formula	symmetry	theory	bulk modulus B_0 [GPa]
Cs2NaTaSe4	Fddd	ML-r²SCAN+rVV10	15.4
rhombohedral Ge8Se3	R-3m	ML-r²SCAN+D4	46.3
triclinic NdWO5	P-1	ML-r2SCAN	74
Ca7PdPt24O48	Cmmm	ML-r2SCAN	210
PbRuO3	P2/c	ML-r2SCAN	73
hexagonal Zr2V3Ru	P63/mmc	ML-r2SCAN	164
rhombohedral Cu9Sn8Bi3	R-3m	ML-r²SCAN+rVV10	81
tetragonal Ag2MnZrS4	I-42m	ML-r2SCAN	57